Estimated by a model fitted to DFT

ML-estimated r2SCAN+rVV10 gives K(110) on rock salt-structured LiCl(001) (remark: this method failed a lab check: a work of adhesion's change between two substrates) an interface separation energy of 0.33 J/m2. ML-estimated r2SCAN+rVV10 predicts that Au(111) on LiGaO2(010) (β-NaFeO2 structure) (remark: this method failed a lab check: a work of adhesion's change between two substrates) has an interface separation energy of 0.85 J/m2. ML-estimated r2SCAN+rVV10 predicts that Cr3C(001) (Pnma) on an YPt3(100) (Pm-3m) substrate has a work of separation per unit area of 5.25 J/m2. ML-estimated r2SCAN+rVV10 gives Pt(001) on B-terminated CuAl2-structured Mo2B(001) (remark: this method has passed no lab check, and failed one on pairs that react) an interface separation energy of 4.97 J/m2. ML-estimated r2SCAN+rVV10 gives Ca3WO6(10-1) (P21/c) on a Nd2O2Se(01-11) (P-3m1) substrate a work of separation per unit area of 1.42 J/m2. ML-estimated r2SCAN+rVV10 predicts that Co(0001) (P63/mmc) on a LuIr2(100) (Fd-3m) substrate has a work of separation per unit area of 3.62 J/m2. ML-estimated r2SCAN+rVV10 predicts that Pm-3m HoTl(110) on Cmc21 Gd3GaO6(110) (remark: this method failed a lab check: work of separation) has a work of separation per unit area of 1.72 J/m2. ML-estimated r2SCAN+rVV10 predicts that Fd-3m SrPd2(100) on P4/nmm ZrSiS(001) has a work of separation per unit area of 1.51 J/m2.